These calculated values have been blurred a little, so none is exact

Au on Si's site next to S on Si's site in diamond cubic Si (space group Fd-3m) was studied in approximate HSE06, where its binding energy of the complex for Au$_{\mathrm{Si}}^{0}$ + S$_{\mathrm{Si}}^{+}$ -> (Au$_{\mathrm{Si}}$-S$_{\mathrm{Si}}$)$^{+}$ (positive means attraction) equals 1.91 eV.